Surrogate-model predictions

When an interstitial Co atom paired with W substituting for Hf at nearest-neighbour distance in monoclinic HfO2 is calculated with estimated HSE06 (remark: shallow levels aren't counted), the ε(+5/+4) − E_V is 0.96 eV.
When a nearest-neighbor pair of Ga in place of one C atom and Ga at a C site in 4H-SiC is calculated with ML-predicted HSE06, the pair binding energy (Ga_C(-1) + Ga_C(0) → Ga_C–Ga_C(-1)) is 0.44 eV.